Surrogate-model predictions

[ML-estimated r2SCAN+rVV10] interface between Sb (0001) and BaWO4 (101) (remark: this method failed a lab check: a work of adhesion's change between two substrates): work of separation = 0.2 J/m²
[ML-estimated r2SCAN+rVV10] Co2B (101)/Be (10-10): work of separation = 4.5 J/m²